- Zr3Cu4Si2 on Si(001), with segregated O: ML-r2SCAN with HSE06 band edges (remark: this method failed a lab check) Schottky barrier height for electrons 0.26 eV
- interface between NbIr and GaN(10-10): ML-r2SCAN with HSE06 band edges (remark: this method failed a lab check) Schottky barrier height for electrons 0.85 eV
- interface between Ni2B and Si(111), with segregated Sc: ML-r2SCAN with HSE06 band edges (remark: this method failed a lab check) Schottky barrier height for electrons 0.41 eV
- interface between GdB6 and SiGe(100): ML-r2SCAN with HSE06 band edges (remark: this method failed a lab check; 4f levels left out) Schottky barrier height for electrons 0.53 eV
- WIr3 on AlGaN2(000-1): ML-r2SCAN with HSE06 band edges (remark: this method failed a lab check) Schottky barrier height for electrons 2.11 eV
- Ni3Sn4 on AlGaSb2(001): ML-r2SCAN with HSE06 band edges (remark: this method failed a lab check) Schottky barrier height for electrons 0.49 eV
- PtTe2 on GaAs(001): ML-r2SCAN with HSE06 band edges (remark: this method failed a lab check) Schottky barrier height for electrons 0.86 eV
- interface between YNi3 and GaAs(100): ML-r2SCAN with HSE06 band edges (remark: this method failed a lab check) Schottky barrier height for electrons 0.30 eV
- interface between NiBi2 and CdSe(000-1): ML-r2SCAN with HSE06 band edges (remark: this method failed a lab check) Schottky barrier height for electrons 0.18 eV
- LuB2 on Ge(110): ML-r2SCAN with HSE06 band edges (remark: this method failed a lab check) Schottky barrier height for electrons 0.50 eV
- interface between Ti3SiC2 and 4H-SiC(0001): ML-r2SCAN with HSE06 band edges (remark: this method failed a lab check) Schottky barrier height for electrons 1.16 eV
- ErBi on AlN(10-10): ML-r2SCAN with HSE06 band edges (remark: this method failed a lab check; 4f levels left out) Schottky barrier height for electrons 2.34 eV
- interface between WSi2 and H-terminated diamond(100): ML-r2SCAN with HSE06 band edges (remark: this method failed a lab check) Schottky barrier height for electrons 4.91 eV
- interface between YGa2 and Si(110), with segregated Se: ML-r2SCAN with HSE06 band edges (remark: this method failed a lab check) Schottky barrier height for electrons 0.40 eV
- interface between YNi3 and c-BN(001): ML-r2SCAN with HSE06 band edges (remark: this method failed a lab check) Schottky barrier height for electrons 3.65 eV
- interface between K and β-Ga2O3(001): ML-r2SCAN with HSE06 band edges (remark: this method failed a lab check) Schottky barrier height for electrons 0.02 eV
- NbSi2 on c-BN(110): ML-r2SCAN with HSE06 band edges (remark: this method failed a lab check) Schottky barrier height for electrons 2.83 eV
- Ni3Sn4 on diamond(110): ML-r2SCAN with HSE06 band edges (remark: this method failed a lab check) Schottky barrier height for electrons 4.22 eV
- interface between Zr3Au and diamond(111): ML-r2SCAN with HSE06 band edges (remark: this method failed a lab check) Schottky barrier height for electrons 4.01 eV
- interface between TaNi2 and Ge(100): ML-r2SCAN with HSE06 band edges (remark: this method failed a lab check) Schottky barrier height for electrons 0.56 eV
- interface between NbH2 and 6H-SiC(0001): ML-r2SCAN with HSE06 band edges (remark: this method failed a lab check) Schottky barrier height for electrons 0.39 eV
- VB2 on GaN(0001): ML-r2SCAN with HSE06 band edges (remark: this method failed a lab check) Schottky barrier height for electrons 1.34 eV
- interface between PdSn3 and InAs(110): ML-r2SCAN with HSE06 band edges (remark: this method failed a lab check) Schottky barrier height for electrons -0.33 eV
- interface between Sb and AlGaN2(0001): ML-r2SCAN with HSE06 band edges (remark: this method failed a lab check) Schottky barrier height for electrons 1.30 eV